At the ML-r2SCAN+rVV10 with HSE06 band edges level, Fdd2 Sr3As4(110) on Pna21 CdP2(100) shows a VBM of Sr3As4 relative to CdP2 of 0.27 eV. At the ML-r²SCAN level, Co-Zr-Ta glass (11 at.% Zr and 5 at.% Ta, balance Co) (remark: a learned potential made the glass) shows a formation energy per atom (E_form) of 0.02 eV per atom. According to ML-r2SCAN with HSE06 band edges, Mo3Ga on top of InGaAs2(001) (remark: this method failed a lab check) has a Schottky barrier height for electrons of -0.04 eV. According to ML-r²SCAN, the Ca-Ni-In compound CaNiIn (F-43m, no. 216) has a room-temperature resistivity of 17.9 μΩ·cm. At the ML model of a learned potential level, amorphous tantalum aluminum gallium oxide (Al/(Ta+Al+Ga) = 0.43, Ga/(Ta+Al+Ga) = 0.11) shows a density ρ of 5.39 g/cm³. At the ML-r2SCAN+rVV10 with HSE06 band edges level, I4/mcm Ba3SiO5(112) on Imma SiB3(010) shows a VBM of Ba3SiO5 relative to SiB3 of -0.30 eV. According to ML-r2SCAN+rVV10 with HSE06 band edges, a film of cubic ZnS(110) on InP(100), coincidence cell 2 has a VBM of ZnS relative to InP of -0.94 eV. At the ML-r2SCAN+rVV10 with HSE06 band edges level, the PrMg2(111)/AlGa3N4(010) [wurtzite (11-20)] interface (remark: this method failed a lab check; 4f levels left out) shows a Schottky barrier height for electrons of 1.38 eV. According to ML-r²SCAN, Ba4TaC5 (barium tantalum carbide) (R-3m, no. 166) has a predicted electronic band gap of 0.00 eV. At the ML-r²SCAN level, Fe-B-Zr-Hf glass (30 at.% B, 12 at.% Zr and 8 at.% Hf, balance Fe) (remark: a learned potential made the glass) shows a formation energy per atom (E_form) of -0.13 eV per atom. According to ML-r²SCAN, MgAg on top of 4H-SiC(0001) has an interfacial energy of 1.85 J/m2. At the ML-r²SCAN level, Al6Mn2TaLi3Ge3 (P-6m2, no. 187) shows a plasma energy ħω_p of 2.44 eV. According to ML-RPBE, the (114) surface of LiRu4Ga3 (I4/mmm) has a DFT-RPBE adsorption energy E_ads of H of -0.65 eV. According to ML-r²SCAN, Cs2BaTiS5 (cesium barium titanium sulfide) (P31m, no. 157) has a shear modulus of 9.4 GPa. At the ML-HSE06+SOC level, the Mg0.375Zn0.625S/Ga0.625Al0.375As heterojunction, (110) orientation, at the in-plane lattice constant of GaAs (remark: this method failed a lab check) shows a CBM of Al0.375Ga0.625As relative to Zn0.625Mg0.375S of 0.22 eV. At the ML model of the study of adsorption in HSE06 (starting from r2SCAN's structures) level, a (103)-oriented surface of LaYRh4Si4 (lanthanum yttrium rhodium silicide) (P4/mmm, no. 123) shows an E_ads of CO (HSE06) of -1.73 eV. According to ML-r²SCAN, amorphous Ba53Si47 oxynitride with 50% N (remark: a learned potential made the glass) has a static relative permittivity of 14.0. According to ML-r2SCAN+rVV10, TaNa3SeS3 (R3m, no. 160) has an electron effective mass m* of 2.10 m_0. According to ML-r2SCAN+rVV10 with HSE06 band edges, a Ta_W center in WMoSe4 (tungsten molybdenum selenide) (P-6m2, no. 187) (at the defect's most favorable μ limit) (remark: further charges may be stable) has an E_form (EF at midgap) of -0.37 eV. According to ML-r2SCAN+U, CaNdNiPO6 (P-1) (remark: without LO-TO splitting) has a highest Γ-point phonon frequency of 919 cm-1. At the ML-r2SCAN+rVV10 with HSE06 band edges level, a film of ZnSe(110) on Ag2O3(010) shows a VBM of ZnSe relative to Ag2O3 of 0.88 eV. At the ML-PBE0 level, AcZrNbO6 (actinium zirconium niobium oxide) (P-31c, no. 163) shows a predicted electronic band gap of 6.18 eV. According to ML-r2SCAN+rVV10, a dilute Sc solute in C (P63/mmc) has an enthalpy of dissolution of the solute from its elemental form of 5.05 eV. According to ML-r²SCAN, CaMn2N3 (calcium manganese nitride) (P2/c, no. 13) has an electronic dielectric permittivity εel (r2SCAN meta-GGA) of 14.1.